Estimated by a model fitted to DFT

Mn₂Au(110)/SrHg(111) stack by ML-predicted r2SCAN+rVV10 => work of separation 1.6 J/m²
cadmium telluride (100)/magnesium stannide (110) stack by ML-predicted r2SCAN+rVV10 => work of separation 0.7 J/m²
P63mc MoN(10-11) on I4/mcm W2B(101) by ML-predicted r2SCAN+rVV10 => work of separation 5.1 J/m²
rhodium(111)/niobium phosphide (001) stack by ML-predicted r2SCAN+rVV10 => work of separation 5.4 J/m²
lanthanum dihydride (111)/titanium monoselenide (10-10) stack by ML-predicted r2SCAN+rVV10 => work of separation 1.2 J/m²
Fd-3m TiW(100) [bcc (100)] on R-3m RbNdSe2(0001) by ML-predicted r2SCAN+rVV10 (remark: this method failed a lab check: work of separation) => work of separation 0.4 J/m²
gold(I) iodide (001)/strontium titanate (100) stack by ML-predicted r2SCAN+rVV10 => work of separation 0.3 J/m²
zirconium diboride (10-11)/copper dialuminide (110) stack by ML-predicted r2SCAN+rVV10 => work of separation 2.7 J/m²